Machine-learning estimates for known or invented materials (not first-principles results).

* Sc6Mn3Nb2SnC9 (101) surface (space group Pmmm, #47): ML-r2SCAN surface energy σ 1.7 J m⁻²
* La2Ni2O5 (space group C2/c, #15): ML-PBEsol+U high-frequency dielectric constant ε∞ 6.2
* Ba2ZnMoO6 (space group Fm-3m), O migration by the vacancy mechanism, charge: -2, path: the easiest: ML-HSE06 on a learned potential's paths migration energy 0.9 eV
* AgHg2GaS4 (space group I-42m, #121), Pd at the Ga position (Pd_Ga): ML-r2SCAN with HSE06 band edges (remark: further charges may be stable) (+1/0) donor level above the valence band 0.6 eV
* P2TeS8 (100) surface (space group P21/c, #14): ML-r2SCAN ionization potential (IP) 6.3 eV
* a-Si0.47Sr0.29Al0.24O1.16N0.29: ML-r2SCAN+rVV10 (remark: a learned potential made the glass) Young's modulus 89 GPa
* amorphous SiO2/HfO2 stack with an oxide layer whose cations are 75% molybdenum and 25% tantalum: ML-r2SCAN (remark: a learned potential made the glass; this method failed a lab check; the HfO2 is largely crystalline) threshold-voltage change (ΔVTH) -0.27 V
* ScRh3 in contact with ZnO(10-10): ML-r2SCAN with HSE06 band edges (remark: this method failed a lab check) n-type barrier height -0.3 eV
* Hf5Te9MoW (space group P21/m, #11): ML-r2SCAN E_f -0.7 eV/atom
* Ba3Cu4As2 (space group Cmmm, #65): ML-r2SCAN bulk modulus 47 GPa
* Nb2Sb2S7 (space group Imm2, #44): ML-r2SCAN+rVV10 E_f -0.8 eV/atom
* La3Fe3GeSb2 (space group P63/mmc): ML-r2SCAN, quasi-harmonic to first order average linear CTE at 300 K (r2SCAN) 12 10⁻⁶/K
* AuGa2 in contact with ZnO(10-10): ML-r2SCAN interface energy E_int 0.7 J m⁻²
* junction between LaAl0.75Sc0.25O3 and BiAl0.25Sc0.75O3, pseudomorphic on Ba0.5Sr0.5Zr0.25Ti0.75O3(001): an ML model of a dielectric-dependent hybrid with spin–orbit coupling (remark: this method failed a lab check) valence band offset Ev(LaAl0.75Sc0.25O3) − Ev(BiAl0.25Sc0.75O3) -0.9 eV
* NaCu2SbS4 (space group C222): ML-HSE06 E_f -0.5 eV/atom
* In0.4375Ga0.5625P/Al0.375Ga0.625As0.625Sb0.375 on GaAs(001): ML-HSE06 with spin–orbit coupling (remark: this method failed a lab check) valence band offset Ev(In0.4375Ga0.5625P) − Ev(Al0.375Ga0.625As0.625Sb0.375) -0.9 eV
* RbAg3Te2 (space group C2/m, #12): ML-r2SCAN+rVV10 predicted band gap Eg 0.6 eV
* Rb2TeBr6 (rubidium hexabromotellurate(IV)) (space group Fm-3m, #225): ML-r2SCAN+rVV10 (remark: without LO-TO splitting) highest Γ-point phonon frequency 200 cm⁻¹
* NaIrBi (10-11) surface (space group P63/mcm, #193): ML-r2SCAN+rVV10 work function Φ 3.3 eV
* CsSn12 (space group I4/mmm, #139): ML-r2SCAN intrinsic resistivity at 300 K 51 micro-ohm cm
* amorphous Si53Pb23Y14Zr10 oxide: ML-r2SCAN+rVV10 (remark: a learned potential made the glass) Young's modulus 61 GPa
* a-SiO2–La2O3–Al2O3 (77.3 mol% SiO2, 12.9 mol% La2O3, 9.8 mol% Al2O3): ML-r2SCAN (remark: a learned potential made the glass) ΔE_form -3.1 eV/atom
* rhombohedral CuAlO2(01-12) on AlF3(10-14): ML-r2SCAN+rVV10 (remark: this method failed a lab check) ideal work of separation 1.1 J m⁻²
* La2NiSnS6 (space group Pmn21, #31): ML-r2SCAN+rVV10 electron band mass 1.5 m_e
* CoPd on amorphous HfO2: ML-r2SCAN (remark: a learned potential made the glass; this method failed a lab check) effective work function 4.7 eV
* Ho2MgGeO6 (space group Pca21, #29): ML-HSE06 static k value 12
* single-layer MoSe2 contacted by W(110): ML-r2SCAN+rVV10 with HSE06 band edges (remark: this method failed a lab check) n-type barrier height 0.8 eV
* PdSi on GaAs(001): ML-r2SCAN interface energy E_int 0.8 J m⁻²
* TaSn2 in contact with InGaAs2(110): ML-r2SCAN interface energy E_int 0.8 J m⁻²
* a-Hf0.79Ti0.21O1.41N0.4: ML-r2SCAN (remark: a learned potential made the glass) ε(0) 24
* NiRhZnSb (space group F-43m, #216): ML-r2SCAN ωp 5.7 eV
* RuIn31As32 (210) surface (space group P-43m, #215): ML-r2SCAN+rVV10 surface energy σ 0.9 J m⁻²